# Approximate values from a learned model for known or invented materials (not first-principles results)

With ML-r2SCAN+rVV10 with HSE06 band edges, we obtain for a S_{Se} center in tetragonal barium triselenide (BaSe3) (P-421m) (growth conditions most conducive to defect formation) (remark: further charges may be stable) a formation energy with Fermi level in mid gap of 0.12 eV. Calculations on the (010) face of orthorhombic SnCu2TeS2 (Imm2) (from the bulk band edges) with ML-r2SCAN+rVV10 yield an ionization energy of 4.81 eV. With ML-r2SCAN+U, we obtain for monoclinic CsFrSb2F12 (P21) (remark: without LO-TO splitting) a highest zone-center phonon frequency of 666 cm-1. Calculations on the (111) face of cubic PtNi3 (Pm-3m) with ML-RPBE yield an adsorption energy of S by RPBE of -1.53 eV.